Approximate values: calculated results with some random noise added.

The approximate HSE06 + spin-orbit coupling data give the conduction band offset E_c(second layer) − E_c(first layer) for In0.125Ga0.875As0.6875Sb0.3125/GaAs0.3125Sb0.6875 on InP(001) as about 0.3 eV.
The short answer is that the approximate r2SCAN meta-GGA highest saddle-point energy for solute jumps for diffusion of Ag-site Ru via Ag vacancies in silver (Ag) is 1.41 eV.
The predicted segregation energy from bulk Si0.25Ge0.75 for arsenic replacing germanium or silicon at the interface between the Ge layer and the Si0.25Ge0.75(001) substrate (1.59×10¹⁴ atoms/cm²) (remark: the alloy is an ordered stand-in), using approximate HSE06 hybrid DFT, is about -0.02 eV.
With exchange and correlation described by approximate r2SCAN+rVV10 with HSE06 band edges, the conduction band offset E_c(film) − E_c(substrate) for tetragonal ZrO2(101)/tetragonal TaBO4(100) is about -0.1 eV.
With the approximate dielectric-dependent hybrid + spin-orbit coupling functional, the conduction band offset E_c(second layer) − E_c(first layer) for the KNbxSb1−xO3 (x = 0.5)/KNbO3 heterojunction on a (001) KNb0.5Sb0.5O3 substrate (remark: this method failed a lab check: barrier for electrons) works out to about -1.3 eV.
Note on 1L-ZrS2/1L-PtSe2: conduction band offset E_c(top layer) − E_c(bottom layer) with approximate r2SCAN+rVV10 with HSE06 band edges is -0.99 eV.
Within the approximate r2SCAN meta-GGA approximation, the migration barrier for 3D percolation for Ag migration by the interstitial mechanism in TiO2 (I41/amd, anatase, charge +1) takes the value 0.9 eV.
In the case of Be at the B position neighboring B on the N site in h-boron nitride (P63/mmc) (remark: B_N–Be_B(+3) may not be converged; B_N–Be_B(+1) may not be converged), the (+3/+1) transition level above the valence band from approximate HSE06 hybrid DFT is about 1.39 eV.
The E_seg (bulk → site) obtained with approximate HSE06 (VASP, unrelaxed, k points: 2) for Si0.5Ge0.5 contacted by an amorphous Ti0.50(Si,Ge)0.50 film containing carbon on germanium site 3 (adjacent to 5 Ti, 1 Ge and 1 Si, sample 13) is 0.02 eV.
With exchange and correlation described by approximate r2SCAN meta-GGA, the segregation energy from bulk InP for Mg in place of Al or In at the interface of In0.5Al0.5As on InP(001) (1.43×10¹⁴ per cm²) is -0.08 eV.
In this work, the binding energy E_b ((Mg_Zn–Va_Zn)^{+1} from Mg_Zn^{0} + Va_Zn^{+1}, energy cost of separating the pair) for a vacant Zn site neighboring Mg at the Zn position in IGZO (InGaZnO4) (P2/m, ordered alloy structure) (remark: the host may rearrange around Mg_Zn–v_Zn(+1); a lower state of Mg_Zn–v_Zn(+1) may be missing; the host may rearrange around v_Zn(+1); a lower state of v_Zn(+1) may be missing) at the approximate HSE06 hybrid DFT level is 0.6 eV.
